Machine-learning estimates, not calculations

[ML-predicted HSE06] rutile GeO2 [P42/mnm], N_O-Sr_Ge complex (remark: shallow levels aren't counted): location of ε(-2/-3) above the valence band edge = 3.52 eV
[ML-predicted HSE06] monoclinic ZrO2 [P21/c], Mo_Zr-Sc_Zr pair (remark: shallow levels aren't counted): transition level above valence band (-1/-2) = 4.7 eV
[surrogate HSE06] zircon, ZrSiO4, 1NN complex of Ti on the Zr sublattice with a single Fe interstitial (remark: shallow levels aren't counted): position of the 0/-1 level above the VBM = 4.9 eV
[estimated HSE06] C [Fd-3m], Te in place of one C atom paired with an extra, interstitial F atom (remark: shallow levels aren't counted): (+1/0) level measured from the valence band maximum = 3.88 eV
[ML-HSE06] bixbyite In2O3 [Ia-3], Y on the In site beside Fe replacing an In atom (remark: shallow levels aren't counted): E(+1/0) − E_VBM = 0.57 eV
[ML-estimated HSE06] wurtzite AlN, W on Al's site next to Zr on Al's site (remark: shallow levels aren't counted): transition level above valence band (+1/0) = 3.99 eV
[ML-predicted HSE06] rock-salt MgO, Mg_O-Ti_Mg pair (remark: shallow levels aren't counted): ε(-1/-2) − E_V = 5.86 eV
[ML-estimated HSE06] beta-Ga2O3 [C2/m], nearest-neighbor pair of substitutional Sr on the Ga sublattice and Mg replacing a Ga atom (remark: shallow levels aren't counted): E(+1/0) − E_VBM = 0.7 eV
[ML-HSE06] HfZrO4 [Pc], Ag on Hf's site next to C on O's site, an ordered alloy (remark: shallow levels aren't counted): E(+1/-1) − E_VBM = 3.6 eV
[surrogate HSE06] α-Al2O3, P at a site normally held by Al and Fe at a site normally held by Al on neighbouring sites (remark: shallow levels aren't counted): position of the -5/-6 level above the VBM = 7.95 eV
[ML-predicted HSE06] 4H-SiC, Zn on C's site next to interstitial C (remark: shallow levels aren't counted): thermodynamic charge transition level (+1/0) from the valence band = 1.34 eV
[ML-HSE06] 2H-MoS2, nearest-neighbor pair of a Na interstitial and In in place of one Mo atom (remark: shallow levels aren't counted): 0/-1 level, VBM-referenced = 0.14 eV
[ML-HSE06] β-Si3N4, S_N substitutional defect with Si on the N sublattice as its nearest neighbour (remark: shallow levels aren't counted): location of ε(+2/0) above the valence band edge = 2.59 eV
[ML-HSE06] BN [F-43m], single Ta atom replacing B directly beside a single Na interstitial (remark: shallow levels aren't counted): location of ε(+2/+1) above the valence band edge = 3.15 eV
[estimated HSE06] silicon, single Li interstitial with S on the Si sublattice as its nearest neighbour (remark: shallow levels aren't counted): transition level for +1/0 relative to the VBM = 1.05 eV
[surrogate HSE06] bromellite (BeO), Sc occupying one Be site in the first coordination shell of the Be vacancy (remark: shallow levels aren't counted): position of the -1/-3 level above the VBM = 8.99 eV